Machine-learning estimates, not calculations

Q: What does ML-estimated r2SCAN+rVV10 give for the hexagonal ScB2(11-20)/cubic Si(100) interface (remark: this method failed a lab check: work of separation)?
A: The W_sep is 2.91 J/m2.

Task: estimate the ML-estimated r2SCAN+rVV10 result for Cd(0001) on top of fluorite-type CoSi2(111) (remark: this method has passed no lab check, and failed one on pairs that react).
Answer: W_sep 1.77 J/m2